* Cs2TeCl6 [Fm-3m]: ML-r2SCAN+rVV10 and r2SCAN electron Frohlich coupling 3.0
* Ba3AsN [P63/mmc]: ML-r2SCAN+rVV10 and r2SCAN electron Frohlich coupling 1.4
* RbYMnTe3 (rubidium yttrium manganese telluride) [Cmcm]: ML-r2SCAN+rVV10 and r2SCAN electron Frohlich coupling 2.2
* Zr2(CN2)N2 [I4mm]: ML-DFT-r2SCAN electron Frohlich coupling 1.4
* KMg2(BF4)F4 [Pc]: ML-DFT-r2SCAN electron Frohlich coupling 5
* Tl2Pt2O7 (thallium platinum oxide) [Fd-3m]: ML-DFT-r2SCAN electron Frohlich coupling 0.7
* BaHfN2 [I-42d]: ML-r2SCAN+rVV10 and r2SCAN electron Frohlich coupling 1.5
* ordered ZnTe0.5Se0.5 [Cm]: ML-r2SCAN+rVV10 and r2SCAN electron Frohlich coupling 0.30
* MgInGaS4 (magnesium indium gallium sulfide) [C2/c]: ML-r2SCAN+rVV10 and r2SCAN electron Frohlich coupling 0.8
* CaAl2Ge2O8 [P21]: ML-DFT-r2SCAN electron Frohlich coupling 2.4
* Ag5(VO4)Te [P4/nmm]: ML-DFT-r2SCAN electron Frohlich coupling 1.3
* GaB2 (gallium boride) [P21/c]: ML-DFT-r2SCAN electron Frohlich coupling 0.19
* Lu6Zn2CoO12 (lutetium zinc cobalt oxide) [P1]: ML-r2SCAN+rVV10 and r2SCAN electron Frohlich coupling 2.1
* Sr8Ca3MgP8 (strontium calcium magnesium phosphide) [P-3m1]: ML-DFT-r2SCAN electron Frohlich coupling 1.5
* Cd4Sc6O12Te [I-43m]: ML-DFT-r2SCAN electron Frohlich coupling 1.5
* BeSnO2 (beryllium tin oxide) [Pna21]: ML-DFT-r2SCAN electron Frohlich coupling 1.6
* Ca5Mg5Sb6H2 [Ibam]: ML-r2SCAN+rVV10 and r2SCAN electron Frohlich coupling 1.0
* DyScAsPO10 [P-1]: ML-DFT-r2SCAN electron Frohlich coupling 5
* PrGdCdO4 (praseodymium gadolinium cadmium oxide) [Fd-3m]: ML-DFT-r2SCAN electron Frohlich coupling 1.7
* Pr3Si2O7Cl3 [P21]: ML-DFT-r2SCAN electron Frohlich coupling 5
* CsZnInAs2 (cesium zinc indium arsenide) [C2/m]: ML-r2SCAN+rVV10 and r2SCAN electron Frohlich coupling 0.5
* ordered Mg0.5Hg0.5Te [R3m]: ML-DFT-r2SCAN electron Frohlich coupling 0.32
* Tl6TeI4 [P4/mnc]: ML-r2SCAN+rVV10 and r2SCAN electron Frohlich coupling 1.3
* RbNi24IO24 [R3m]: ML-DFT-r2SCAN electron Frohlich coupling 1.5
* C6H6LaNO8S [P-1]: ML-DFT-r2SCAN electron Frohlich coupling 9
* Na2BeSnO4 (sodium beryllium tin oxide) [P21/c]: ML-DFT-r2SCAN electron Frohlich coupling 2.0
* Rb4Mg2Ge2RuSe10 [Cc]: ML-DFT-r2SCAN electron Frohlich coupling 4
* Mg2In2S5 (magnesium indium sulfide) [Cmm2]: ML-r2SCAN+rVV10 and r2SCAN electron Frohlich coupling 0.9
* CaPbF6 (calcium lead fluoride) [R-3]: ML-DFT-r2SCAN electron Frohlich coupling 6
* BeGa4SiS8O [P-1]: ML-r2SCAN+rVV10 and r2SCAN electron Frohlich coupling 0.8
* La3TlGeSe7 [P63]: ML-r2SCAN+rVV10 and r2SCAN electron Frohlich coupling 1.7
* CdZnSiSe4 [I-4]: ML-r2SCAN+rVV10 and r2SCAN electron Frohlich coupling 0.5